Machine-learning estimates, not calculations

{"formula": "VNi₃ (101)/Al (110) interface", "xc": "ML-r²SCAN+rVV10", "work of separation [J/m²]": 5.05}
{"formula": "Ti₃B₄ (001)/Ir₂P (110) interface", "xc": "ML-r²SCAN+rVV10", "work of separation [J/m²]": 4.5}
{"formula": "Bi₂O₂S (021)/MoO₃ (100) interface", "xc": "ML-r²SCAN+rVV10", "work of separation [J/m²]": 0.28}
{"formula": "RuAl (100)/WC (101̄1) interface", "xc": "ML-r²SCAN+rVV10", "work of separation [J/m²]": 5.84}
{"formula": "HfO₂ (001) (Pbca)/TaON (100) interface", "xc": "ML-r²SCAN+rVV10", "work of separation [J/m²]": 3.37}
{"formula": "PdCoO₂ (011̄5)/K (100) interface", "xc": "ML-r²SCAN+rVV10", "work of separation [J/m²]": 1.69}
{"formula": "R-3m Bi4Se3(0001) on Pca21 ZrO2(100)", "xc": "ML-r²SCAN+rVV10", "remark": "this method failed a lab check: work of separation", "work of separation [J/m²]": 0.37}
{"formula": "P63/mmc Ti3Al(0001) on Fm-3m Ar(111)", "xc": "ML-r²SCAN+rVV10", "remark": "this method failed a lab check: work of separation", "work of separation [J/m²]": 0.12}
{"formula": "LaMg (110)/Mo₃Si (110) interface", "xc": "ML-r²SCAN+rVV10", "work of separation [J/m²]": 2.98}
{"formula": "monoclinic BiVO₄ (010)/K₂SnCl₆ (100) interface", "xc": "ML-r²SCAN+rVV10", "work of separation [J/m²]": 0.3}
{"formula": "P63/mmc RhTe(10-10) on Fm-3m PbTe(110)", "xc": "ML-r²SCAN+rVV10", "remark": "this method failed a lab check: work of separation", "work of separation [J/m²]": 0.44}
{"formula": "La₂O₂Se (0001)/ScVO₄ (101) interface", "xc": "ML-r²SCAN+rVV10", "work of separation [J/m²]": 1.16}
{"formula": "Pt (110)/Pd₂B (101) interface", "xc": "ML-r²SCAN+rVV10", "work of separation [J/m²]": 4.07}
{"formula": "ZrB₂ (0001)/TiC (100) interface", "xc": "ML-r²SCAN+rVV10", "work of separation [J/m²]": 3.93}
{"formula": "VRh₃ (100)/HfS₃ (001) interface", "xc": "ML-r²SCAN+rVV10", "remark": "this method failed a lab check: work of separation", "work of separation [J/m²]": 2.38}
{"formula": "PtSn (101̄1)/Si (110) interface", "xc": "ML-r²SCAN+rVV10", "remark": "this method failed a lab check: work of separation", "work of separation [J/m²]": 2.61}